Estimates, from a fitted model

For each compound: ML-estimated band gap [eV]; ML-estimated ΔH_f [eV/atom]; ML-estimated rigidity modulus [gigapascals]
tetragonal Cd₀.₀₈Mg₀.₉₂SnP₂ (I-42d): 1.89 -0.41 28
Mg₀.₉₇Fe₀.₀₃O: 5.21 -3.06 120
Cu₀.₃₉Li₀.₆₁GaO₂: 3.02 -2.02 67
Bi₀.₁F₆LiOs₀.₉: 2.41 -2.26 15
Ge₀.₉₆Sn₀.₀₄S: 1.55 -0.35 21
Cs₂Hg₆O₇: 2.33 -0.75 14
Ca0.04Mg1.03Ga1.94O4: 5.32 -2.57 90
Sr₂PdO₄: 1.26 -2.14 57
orthorhombic MgZr₀.₁Ti₁.₉O₅ (Cmcm): 3.37 -3.27 78
KLaO₄: 4.48 -2.14 25
YCo2BrO4: 2.27 -1.98 37
tetragonal Ag₂Zn₀.₉₅Cd₀.₀₅GeTe₄ (I-4): 0.85 -0.21 16
CsGdZn₀.₅Cd₀.₅S₃: 3.58 -1.72 18
K₂Hg₃S₄: 2.53 -0.68 12
KSnP: 1.06 -0.46 18
Cu2Ca(BO3)2: 2.62 -2.17 36